Task: estimate the ML-r2SCAN meta-GGA result for BeF4Sn (Pnma).
Answer: static dielectric constant ε0 15

Task: estimate the ML-r2SCAN+U+rVV10 and HSE06 result for Cs3I9Ti2 (Cmc21).
Answer: static dielectric constant ε0 8

Task: estimate the ML-r2SCAN meta-GGA result for MgTa2N4 (P-3m1).
Answer: static dielectric constant ε0 30

Q: What does ML-r2SCAN and HSE06 give for AgFeSe2 (I-42d)?
A: The static dielectric constant ε0 is 11.

Q: What does ML-r2SCAN meta-GGA give for AsLiO6Te (P312)?
A: The static dielectric constant ε0 is 10.

Task: estimate the ML-r2SCAN+U and HSE06 result for Co3F8Li2 (C2/c).
Answer: static dielectric constant ε0 5.5

Task: estimate the ML-r2SCAN and r2SCAN+rVV10 result for K6Mn9S4Te8 (C2/c).
Answer: static dielectric constant ε0 9

Task: estimate the ML-r2SCAN meta-GGA result for ordered Ba0.5Sr0.5H4N2 (P-1).
Answer: static dielectric constant ε0 9

Q: What does ML-r2SCAN+rVV10 and HSE06 give for Ge10Te3 (Im-3)?
A: The static dielectric constant ε0 is 23.

Task: estimate the ML-r2SCAN+U and HSE06 result for CoMnO4Si (Pnma).
Answer: static dielectric constant ε0 9

Q: What does ML-r2SCAN+rVV10 and PBEsol+U give for Mg4Se3S (P-43m)?
A: The static dielectric constant ε0 is 7.

Task: estimate the ML-r2SCAN and PBEsol+U result for Hg3Se2Te (C2).
Answer: static dielectric constant ε0 25

Task: estimate the ML-r2SCAN meta-GGA result for ClH2O2Sm (Pnma).
Answer: static dielectric constant ε0 10

Task: estimate the ML-r2SCAN+U+rVV10 and HSE06 result for Cs3HgBr5 (I4/mcm).
Answer: static dielectric constant ε0 7

Task: estimate the ML-r2SCAN meta-GGA result for ordered Rb0.5Na2.5PO4 (P21).
Answer: static dielectric constant ε0 6.4

Task: estimate the ML-r2SCAN+U and PBEsol+U result for Cu3Mn2O12V3 (I41/a).
Answer: static dielectric constant ε0 29

Q: What does ML-r2SCAN meta-GGA give for AuBr4O12Rb (C2)?
A: The static dielectric constant ε0 is 5.9.

Q: What does ML-r2SCAN meta-GGA give for BaMg2N2 (P-3m1)?
A: The static dielectric constant ε0 is 23.

Q: What does ML-PBEsol+U give for MgO4RhSc (Imma)?
A: The static dielectric constant ε0 is 12.

Task: estimate the ML-HSEsol result for CuY2InSe4 (I4122).
Answer: static dielectric constant ε0 26

Task: estimate the ML-r2SCANh result for ordered ZnGe0.5Si0.5As2 (I-4).
Answer: static dielectric constant ε0 13

Task: estimate the ML-r2SCAN+U and HSE06 result for Mo2O7Sr3 (C2/c).
Answer: static dielectric constant ε0 21

Q: What does ML-r2SCANh give for VGa3P2O12 (P-42m)?
A: The static dielectric constant ε0 is 9.

Task: estimate the ML-HSEsol result for Nb2S10Sb (P21212).
Answer: static dielectric constant ε0 6.4